Every entry in this file is a machine-learned estimate of what the listed functional would return, not a calculated or measured result. Some random noise has been added.

Evaluating the segregation energy per dopant atom for the N interstitial at the plane of contact between Re and Si(110) (remark: an idealized interface) with estimated r2SCAN gives -2.5 eV.
We consider an interface between Sc$_{3}$Si$_{5}$ (AlB2 type with ordered vacancies) and SiGe(110) containing Zn on a host lattice site (remark: an idealized interface), for which the estimated r2SCAN best-site segregation energy is -1.2 eV.
Result for the C2GeV cluster in silicon, estimated HSE06 level, full dissociation energy (cost of separating the cluster into a vacancy and individual dopants, all neutral): 1.3 eV.
Method: estimated r2SCAN; property: relaxed adhesion energy (work per area to split the interface, minimized over which surface keeps the impurity); structure: Ni(001) deposited over S at a dose of 1.1e15 cm^-2 on bixbyite-structured In$_{2}$O$_{3}$(110) (remark: not checked against measurements); value: 0.1 J m⁻².
According to estimated HSE06, the E_b for neutral defects (positive means attraction) for a Ni–Pt defect pair (Ni(i)–Pt(La)) in A-lanthanum oxide equals 2.24 eV.
The Eb for neutral pair from neutral constituents (> 0 is attractive) obtained with estimated HSE06 for a defect pair of interstitial zirconium and indium incorporated on the tin sublattice in α-tin monoxide (P4/nmm) is 1.3 eV.
The estimated HSE06 number for the binding energy (positive if they attract) (between neutral defects) of Co in an interstitial position next to Nb in an interstitial position in Si-I is 1.1 eV.
For Sb at a site normally held by Ge where LaSi (FeB type) meets Ge(001) (remark: an idealized interface), we find the estimated r2SCAN segregation energy per atom (most stable interface position minus a position inside the semiconductor) to be -1.7 eV.
As for diamond cubic Si (Fd-3m) containing Ti at an interstitial site attached to the vacancy-dopant cluster Al3V, the attachment energy (one extra neutral interstitial joining a neutral cluster, positive if bound) with estimated HSE06 comes out at about 2.0 eV.
The estimated r2SCAN+rVV10 functional places the work of adhesion (energy per area to part the interface into relaxed surfaces, leaving the impurity where the energy is lower) for a layer of Cr(110) on a substrate of Zr-terminated Zr$_{2}$SnC(0001) with 0.25 ML of Si sandwiched between them (remark: this method has passed no lab check, and failed one on pairs that react) at about 3.41 J m⁻².
We report the estimated r2SCAN interfacial segregation energy for one Pd atom in an interstitial position in the interfacial region of BaSi$_{6}$/Si(001) (remark: an idealized interface) as -1.82 eV.
The segregation energy (best interface site versus semiconductor bulk, negative values favour pile-up) that estimated r2SCAN assigns to a single Pd interstitial at the Si(110) face beneath a layer of HfN (remark: an idealized interface) is -0.31 eV.
Within the estimated HSE06 approximation, the vacancy-dopant cluster binding energy (amount by which the neutral cluster lies below all its isolated neutral parts) for the dopant-decorated vacancy Al2NV in elemental silicon (Si) takes the value 4.8 eV.
With estimated r2SCAN+rVV10, the work of separation for TiN(001) on Hf-terminated SrHfO$_{3}$(101) with an amount of H equivalent to 0.19 ML trapped beneath the film (remark: this method failed a lab check: a work of adhesion's change between two substrates) is 1.74 J m⁻².
